monoclinic PtN9 [P2_1/c] by ML-r2SCAN => rigidity modulus 7.2 GPa
hexagonal Nd3N2Cl [P6_3/mmc] by ML-r2SCAN+D3 => rigidity modulus 55 GPa
tetragonal Sr6Ti2Tl3N3F14 [P4/mmm] by ML-r2SCAN+rVV10 => rigidity modulus 33.2 GPa
GaTa4Te8 [Immm] by ML-r2SCAN => rigidity modulus 35.0 GPa
monoclinic P2Te3O11 [P2_1/c] by ML-r2SCAN => rigidity modulus 26.7 GPa
orthorhombic HfMoO5 [Pbcm] by ML-r2SCAN+rVV10 => rigidity modulus 38.5 GPa
Ir2Cd [P-3m1] by ML-r2SCAN+rVV10 => rigidity modulus 96 GPa
orthorhombic SrPdSe2 [Cmm2] by ML-r2SCAN => rigidity modulus 18.0 GPa
PrAs3O9·3H2O [P-6] by ML-r2SCAN => rigidity modulus 23.2 GPa
hexagonal La2NS [P6_3/mmc] by ML-r2SCAN => rigidity modulus 50 GPa
trigonal MgSc3TiCu3Te9 [P-31m] by ML-r2SCAN+rVV10 => rigidity modulus 26.1 GPa
BaMgHfSe4 [Pnma] by ML-r2SCAN => rigidity modulus 23.8 GPa
trigonal BiMg2S3 [P-3m1] by ML-r2SCAN => rigidity modulus 29.1 GPa
monoclinic SrIn12GeSe10 [C2/m] by ML-r2SCAN => rigidity modulus 18.2 GPa
triclinic C17H15ClN2O5 [P-1] by ML-r2SCAN => rigidity modulus 5.2 GPa
spinel MnGa2O4 by ML-r2SCAN => rigidity modulus 69 GPa
trigonal Be4ZnPoTeS3 [P3] by ML-r2SCAN+rVV10 => rigidity modulus 45.5 GPa
Mg8ScIn7Re14 [P4mm] by ML-PBEsol => rigidity modulus 59 GPa
tetragonal Sc9ThN10 [P4/m] by ML-r2SCAN => rigidity modulus 144 GPa
KLiAs2S4 [P1] by ML-r2SCAN+rVV10 => rigidity modulus 9.1 GPa
tetragonal Hf6PtZn5 [P422] by ML-r2SCAN => rigidity modulus 51 GPa
orthorhombic Ca2LaZn3 [Imma] by ML-r2SCAN => rigidity modulus 24.2 GPa
Mg16OSe8S7 [I-42m] by ML-r2SCAN => rigidity modulus 20.9 GPa
monoclinic Sr8La4Ga4O19 [Cm] by ML-r2SCAN => rigidity modulus 53 GPa
tetragonal Sr2Ni3RuSn4 [P-4m2] by ML-r2SCAN => rigidity modulus 38.0 GPa
monoclinic Y2ZrRe2Si4 [C2/m] by ML-r2SCAN => rigidity modulus 86 GPa
SrPd2InGe [P4/nmm] by ML-r2SCAN => rigidity modulus 22.6 GPa
BaV6Ga4 [P-6m2] by ML-r2SCAN => rigidity modulus 48.4 GPa
rhombohedral Na11U2Pd6S19 [R-3] by ML-r2SCAN => rigidity modulus 17.4 GPa
orthorhombic Sm3GaC [Pnma] by ML-r2SCAN => rigidity modulus 44.6 GPa
LiGe10Pt9 [P3] by ML-r2SCAN => rigidity modulus 59 GPa
monoclinic Cs2Sc2NO [P2/c] by ML-PBEsol => rigidity modulus 8.1 GPa